Surrogate-model predictions for possibly hypothetical materials

Calculations on a dilute Ag solute in Ti (Im-3m) with ML-r2SCAN yield an enthalpy of solution from the pure element of 0.20 eV.
With ML-r2SCAN+rVV10, we obtain for Na2Cu3TcI4Cl6 (C2/m, No. 12) a hole mass of 2.23 m_e.
With ML-r2SCAN, we obtain for the (100) Na2CdSnS4 surface (I-4, No. 82) a surface energy per unit area of 0.43 J m-2.
Calculations on I4/mmm Th2N2Te(103) on P4/nmm LaCuOS(101) with ML-r2SCAN+rVV10 with HSE06 band edges yield a barrier height for holes going from Th2N2Te to LaCuOS of 0.47 eV.
Calculations on Ce3Sb2N2 (C2/m, No. 12) with ML-HSE06 yield a predicted E_gap of 0.00 eV.
With ML-r2SCAN with HSE06 band edges, we obtain for CaSi2 on β-Ga2O3(-201) (remark: this method failed a lab check) a φ_Bn of -0.30 eV.
Calculations on the Pd interstitial in GeAsSe (Pnna, No. 52) with an ML model of the study of a defect (r2SCAN+rVV10, against HSE06's band edges) (remark: further charges may be stable) yield a defect formation energy at mid-gap under the most favorable growth conditions of 1.31 eV.
With ML-r2SCAN+rVV10, we obtain for a film of AgMg(110) on Sr-ended SrVO3(001) (remark: this method failed a lab check) a work of interfacial separation per unit area of 0.88 J m-2.